About these data: all values are estimated by a machine-learned model of the named method and are neither calculated nor measured. Some random noise has been added.

Density functional theory with estimated HSE06 puts the binding energy (cost of moving the two defects far apart, all species neutral) for a pair of adjacent defects in Ge (Fd-3m) comprising interstitial Co and Ba on the Ge sublattice at 2.2 eV.
With the estimated HSE06 functional, the pair binding energy for Fe on the Si sublattice as a nearest neighbour of one W atom in place of a host Si atom in SiGe (remark: all defects neutral) works out to 0.6 eV.
For reference, the estimated HSE06 defect-defect binding energy for Cu at a site normally held by Ge in the first coordination shell of one Nb atom in place of a host Ge atom in SiGe, ordered as zinc blende (the real alloy is random) (remark: all defects neutral) is about 1.1 eV.
Property: overall binding energy; system: a vacancy whose nearest neighbours include two Al and two Sn in Si (Fd-3m) (remark: all defects neutral); estimated HSE06 value: 4.2 eV.
The estimated HSE06 result for the binding energy (drop in energy from two distant neutral defects to one neutral pair) of Pt at an interstitial site adjacent to the Hf-on-Ge substitution in SiGe, ordered as zinc blende (the real alloy is random) is 2.8 eV.
This section concerns a defect pair in Ge with interstitial Hf next to the Zn interstitial, whose pair dissociation energy (energy needed to split the neutral pair into isolated neutral defects) in estimated HSE06 is 1.2 eV.
Next is the vacancy-centred GaP2V cluster in Si (remark: all defects neutral), where estimated HSE06 puts the total vacancy-dopant binding energy at 4.89 eV.
Going by estimated HSE06, the interstitial trapping energy (energy before capture minus energy after, neutral charge states throughout) for Cl at an interstitial site added to a vacant site bordered by four Se in substitutional positions in Ge should be about 1.8 eV.
With estimated HSE06, the neutral-pair binding energy (positive when the pair is more stable than its separate neutral parts) for the nearest-neighbour configuration of the In-on-Ge substitution and Hf occupying one Si site in SiGe, ordered as zinc blende (the real alloy is random) is -0.1 eV.
The estimated HSE06 data give the pair binding energy for a substitutional Ga atom paired with a single Ta atom replacing Ge at nearest-neighbour distance in germanium (remark: all defects neutral) as 0.62 eV.
What does estimated HSE06 give for the defect-pair binding energy of Ga at a site normally held by Ge and a single Hf interstitial on neighbouring sites in germanium (remark: all defects neutral)? 1.26 eV.
Next is Co substituting for Si adjacent to a single Zr atom replacing Si in SiGe, where estimated HSE06 puts the neutral binding energy (referenced to the two isolated neutral defects, positive if pairing is favoured) at about 0.8 eV.
